# Surrogate-model predictions (not first-principles results)

Compound; Space group; Functional; Predicted Eg [eV]
monoclinic Ca₂MgS₃; Cc, No. 9; ML-G0W0 with spin-orbit coupling; 4.89